| crystal | space group | theory | result |
|---|---|---|---|
| monoclinic MgFeP4O12 | #15 | ML-PBEsol+U | high-frequency dielectric constant 2.70 |
| triclinic Cu2Mn(PO4)2 | #2 | ML-r2SCAN+U | high-frequency dielectric constant 3.59 |
| orthorhombic samarium cobalt oxide (Sm3CoO6) | #36 | ML-HSE06, on the structure from r2SCAN | high-frequency dielectric constant 4.17 |
| triclinic SrCaYSiO6 | #2 | ML-r²SCAN | optical dielectric constant calculated with r2SCAN 3.82 |